Estimated by a model fitted to DFT

{"compound": "film of YGa₂(10-11) on Pd₇Se₂(10-1)", "method": "surrogate r2SCAN+rVV10", "W_sep [J m-2]": 2.98}
{"compound": "film of Nb₅Se₄(100) on MgAl₂Se₄(0001)", "method": "surrogate r2SCAN+rVV10", "remark": "this method failed a lab check: work of separation", "W_sep [J m-2]": 0.17}
{"compound": "film of Cu(100) on SrH₂(011)", "method": "surrogate r2SCAN+rVV10", "remark": "this method failed a lab check: work of separation", "W_sep [J m-2]": 1.49}
{"compound": "Fd-3m Bi2Ir2O7(100) on Fd-3m YIr2(100)", "method": "surrogate r2SCAN+rVV10", "W_sep [J m-2]": 4.39}
{"compound": "film of MoP(10-10) on RbDyS₂(10-11)", "method": "surrogate r2SCAN+rVV10", "remark": "this method failed a lab check: work of separation", "W_sep [J m-2]": 0.66}
{"compound": "film of PdCoO₂(01-12) on MgAl₂C₂(0001)", "method": "surrogate r2SCAN+rVV10", "remark": "this method failed a lab check: work of separation", "W_sep [J m-2]": 1.97}
{"compound": "film of ScS(100) on Pt₆Si₅(001)", "method": "surrogate r2SCAN+rVV10", "W_sep [J m-2]": 2.04}
{"compound": "film of TmTl(110) on Ni₂Ge(001)", "method": "surrogate r2SCAN+rVV10", "W_sep [J m-2]": 3.49}